Machine-learning estimates:

1. TaN (110)–1L-WSe$_{2}$ interface: ML-r2SCAN+rVV10 with HSE06 band edges (remark: this method failed a lab check) electron barrier 0.5 eV
2. TaSe$_{2}$–1L-SnO interface: ML-r2SCAN+rVV10 with HSE06 band edges (remark: this method failed a lab check) electron barrier 3.1 eV
3. Rh (110)–1L-GaSe interface: ML-r2SCAN+rVV10 with HSE06 band edges (remark: this method failed a lab check) electron barrier 1.0 eV
4. RuAl (110)–1L-MoS$_{2}$ interface: ML-r2SCAN+rVV10 with HSE06 band edges (remark: this method failed a lab check) electron barrier 0.8 eV